Machine-learning estimates, not calculations

crystal & space group & case & functional & remark & result \\
\hline
4H-SiC & P63mc & Br on Si's site next to a vacancy of C & ML-estimated HSE06 & shallow levels aren't counted & trap level E_t − E_v (+1/0) 1.85 eV \\
m-HfO2 & - & F–Li complex (F_O–Li_i) & ML-estimated HSE06 & shallow levels aren't counted & trap level E_t − E_v (0/-2) 5.61 eV \\